Estimated by a model fitted to DFT

{"compound": "α-alumina", "system": "vanadium interstitial adjacent to Be substituting for Al", "method": "surrogate hybrid DFT (HSE06)", "binding energy (energy released on pairing) for Fermi level at the conduction band minimum [eV]": 0.29}
{"compound": "wurtzite AlN", "system": "W in place of one Al atom paired with a Zr atom occupying an Al site", "method": "surrogate HSE06", "reaction energy gain for W_Al(-1) + Zr_Al(0) → W_Al–Zr_Al(-1) [eV]": 1.33}
{"compound": "4H-SiC", "space_group": "P63mc", "system": "F on Si's site next to a vacancy of C", "method": "ML-predicted HSE06", "binding energy of the 0 complex [eV]": 3.78}
{"compound": "diamond cubic Si", "space_group": "Fd-3m", "system": "Pd on Si's site next to interstitial O", "method": "surrogate HSE06", "complex binding energy, Pd_Si(0) + O_i(0) → Pd_Si–O_i(0) [eV]": 0.57}
{"compound": "monoclinic ZrO2", "system": "B atom occupying a Zr site paired with Cl replacing an O atom", "method": "ML-predicted HSE06", "pair binding energy at total charge +2 [eV]": 2.18}
{"compound": "wurtzite GaN", "system": "Nb_Ga-Y_Ga pair", "method": "surrogate HSE06", "energy released by the reaction Nb_Ga(+2) + Y_Ga(0) → Nb_Ga–Y_Ga(+2) [eV]": 0.23}
{"compound": "monoclinic HfO2", "space_group": "P21/c", "system": "complex of a Lu_Hf substitution and an extra, interstitial cobalt atom", "method": "ML-HSE06", "complex binding energy for total charge -2 [eV]": 0.02}
{"compound": "α-quartz SiO2", "system": "nearest-neighbour configuration of the O interstitial and a single K interstitial", "method": "ML-estimated HSE06", "charge-conserving binding energy for K_i(+1) + O_i(+1) → K_i–O_i(+2) [eV]": -0.76}
{"compound": "SiGe, ordered as zinc blende (the real alloy is random)", "system": "nearest-neighbour configuration of the Li interstitial and an extra F atom between lattice sites", "method": "ML-predicted HSE06", "binding energy (positive if they attract) (between neutral defects) [eV]": 1.69}
{"compound": "quartz-type GeO2", "system": "N on the O site paired with W on the Ge site", "method": "ML-predicted HSE06", "binding energy of the pair in charge state +2 [eV]": 0.47}
{"compound": "germanium", "system": "complex of N at an interstitial site and one Mn atom in an interstitial position at nearest-neighbour separation", "method": "surrogate HSE06", "fixed-charge binding energy for Mn_i(+1) + N_i(0) → Mn_i–N_i(+1) [eV]": 1.65}
{"compound": "monoclinic Ga2O3", "system": "N on O's site next to interstitial Cl", "method": "surrogate HSE06", "fixed-charge binding energy for N_O(+1) + Cl_i(+1) → N_O–Cl_i(+2) [eV]": 0.41}